formula; space group; system; method; vacuum work function [eV]
Mg2Ag5Sn; Pbam; (110) surface; ML-r2SCAN+rVV10; 4.24
scandium monotelluride; Fm3̄m; (100) surface plane; ML-r2SCAN+rVV10; 3.42
Sr₃Li₂Ge₃; Cmcm; (130) surface plane; ML-r2SCAN+rVV10; 2.97
VTaGe₄; C2/m; (100) surface plane; ML-r²SCAN; 4.49
La₂GeTe; I4₁/amd; (105) surface plane; ML-r2SCAN+rVV10; 3.38
Al₈Mn₄Ho; I4/mmm; (001) surface plane; ML-r²SCAN; 3.70
ScRh3Ga; Pm-3m; (210) surface; ML-r2SCAN+rVV10; 4.27
SnGaSc₅Ge₆; P1; (110) surface plane; ML-r²SCAN; 4.16
Cu₃Sc₅; P6₃/mcm; (0001) surface plane; ML-r²SCAN; 3.04
MgPdPt6; P4/mmm; (102) surface; ML-r²SCAN; 5.05
Mn₆HfLu₂Si₇; Cmcm; (010) surface plane; ML-GGA-PBEsol; 4.17
Ti₂ScN₂; Immm; (121) surface plane; ML-r2SCAN+rVV10; 3.10